GaSc7Sb8O32 in I-42m / ML-hybrid DFT (HSE06) / enthalpy of formation: -2.26 eV atom⁻¹
orthorhombic IrNbTi₂N (041) in Cmcm / ML-DFT (r2SCAN) / hydrogen adsorption energy calculated with the r²SCAN functional: -1.10 eV
Cu₂SnTe₃ (010) on top of MgO (100) / ML-r2SCAN+rVV10 with HSE06 band edges (remark: this method failed a lab check) / Φ_Bn: 4.73 eV
aluminum silicon boron yttrium oxynitride glass (Al₀.₄₈Si₀.₂₅B₀.₁₇Y₀.₁O₀.₉₈₉N₀.₄₂₄) / ML-DFT (r2SCAN) (remark: a learned potential made the glass) / static relative permittivity ε_r: 8.6